Rough figures, taken from calculations and perturbed at random.

According to approximate r2SCAN with HSE06 band edges, the p-type Schottky barrier height for Ge(100) covered by NbCrN (remark: this method failed its lab check) equals about 0.26 eV.
If you need the p-type Schottky barrier height for Fm-3m Cu(111) on Pnma Sb2S3(100) (remark: this method failed a lab check: a barrier's change between two metals on one substrate), approximate r2SCAN+rVV10 with HSE06 band edges gives 1.6 eV.
What does approximate r2SCAN with HSE06 band edges give for the p-type Schottky barrier height of V3Si on GaAs(110) (remark: this method failed a lab check: a barrier's change between two contacts on one III–V crystal; this method failed a lab check: a barrier's change between two nitrides or other such compounds on Si or Ge)? about 0.29 eV.
If you need the p-type Schottky barrier height for O-terminated diamond(111) covered by BaSi$_{6}$ (remark: this method failed its lab check), approximate r2SCAN with HSE06 band edges gives about 2.5 eV.
Within the approximate r2SCAN with HSE06 band edges approximation, the p-type Schottky barrier height for AlP(110) covered by Ag (remark: this method failed a lab check: a barrier's change between two contacts on one III–V crystal; this method failed a lab check: a barrier's change between two nitrides or other such compounds on Si or Ge) takes the value about 1.35 eV.
Next is V$_{6}$C$_{5}$(0001) [P3$_{1}$12]/ScAlO$_{3}$(110) [Pnma] (remark: this method failed a lab check: a barrier's change between two metals on one substrate), where approximate r2SCAN+rVV10 with HSE06 band edges puts the p-type Schottky barrier height at about 3.97 eV.
As for Si(110) covered by PtGe, the p-type Schottky barrier height with approximate r2SCAN with HSE06 band edges comes out at 0.57 eV.
Method: approximate r2SCAN with HSE06 band edges; property: p-type Schottky barrier height; structure: InAs(100) covered by Sn (remark: this method failed a lab check: a barrier's change between two contacts on one III–V crystal; this method failed a lab check: a barrier's change between two nitrides or other such compounds on Si or Ge); value: 0.89 eV.
